# Machine-learning estimates for known or invented materials

Sc5Si4 (P41212)
functional: ML-r2SCAN, quasi-harmonic to first order
mean linear thermal expansion at 300 K by r2SCAN: 10 10⁻⁶/K

4H-SiC(0001) with a V3Pd overlayer
functional: ML-r2SCAN with HSE06 band edges
remark: this method failed a lab check
electron barrier: 1.0 eV

Gd2SbTe3(011) slab (Immm)
functional: ML-RPBE
surface energy: 0.2 J/m²

Cu3Nb4O22Sb2Sn2 (P-1), temperature: 300 K
functional: ML-r²SCAN
isotopically pure lattice thermal conductivity: 7 W/(m K)

AsC2KS7 (C2)
functional: ML-r²SCAN
remark: without LO-TO splitting
highest zone-center phonon frequency: 940 cm⁻¹

amorphous Al33.1Sn8.8O40.1N18
functional: ML-r2SCAN+rVV10
remark: a learned potential made the glass
density: 4.1 g/cm³

BrEu (P63/mmc)
functional: ML-r2SCAN+rVV10
shear modulus: 16 GPa

Hg2MgTe4Zn (P21)
functional: ML-r2SCAN+rVV10
hole mass: 0.6 m_e

amorphous GeSbS (atomic ratio Ge:Sb:S = 24:11:65)
functional: ML-r2SCAN+D3
remark: a learned potential made the glass
formation energy: -0.3 eV/atom

CuMg2Se3 (P63/mcm)
functional: ML-HSE
predicted band gap: 0.0 eV

amorphous As75Y25 oxynitride with 21% N
functional: an ML model of a learned potential
density: 4.4 g/cm³

amorphous Al51B21Ta7Co21
functional: ML-r²SCAN
remark: a learned potential made the glass
formation energy: -0.1 eV/atom